Values estimated by a neural network for real and hypothetical materials (not first-principles results).

RhRuAl₂ in #225 was studied in ML-r2SCAN, where its density ρ equals 8.10 g/cm³.
Within ML-r2SCAN+rVV10, Y₂SrPd in #63 is found to have a density ρ of 4.98 g/cm³.